ML estimates (not simulated directly).

ML-r2SCAN run on Ca9ZnCu6Rh21 in No. 166 finished: hydrostatic bulk modulus = 143 GPa
ML-r2SCAN+rVV10 run on CsTaOBr4 in No. 5 finished: distance to the next valence band = 0.047 eV
ML-r2SCAN run on Ta6NbW2 in No. 12 finished: reflectance (450 nm) = 49.5 %
ML-r2SCAN run on Gd2GeO5 in No. 15 finished: vibrational free energy (600 K) = -66 meV/atom
ML-HSE06 run on Co2TeO4 in No. 74 finished: magnetisation = 0.002 T
ML-r2SCAN+U run on Sr2TiZrO6 in Cm finished: Debye temperature = 574 K
ML-r2SCAN run on Sr2Pt4AgIn3 in P-4m2 finished: least unscreened plasma energy over polarisations = 3.73 eV
ML-r2SCAN with spin–orbit coupling run on Sr5CaSe6 in No. 12 finished: r2SCAN gap with the coupling = 2.49 eV
ML-r2SCAN+rVV10 run on NaReBr6 in No. 12 finished: states at Fermi level = 0.423 per eV per atom
ML-r2SCAN shifted to the HSE06 gap run on CaSnO3 in P-3m1 finished: refractive index at 589 nm (across c) = 1.91
ML-r2SCAN+rVV10 run on Y2BiO2(001) with a ScAs(100) overlayer finished: contact potential = 0.22 eV
ML-r2SCAN run on Mg5Au2Mo in No. 55 finished: states at Fermi level = 0.394 per eV per atom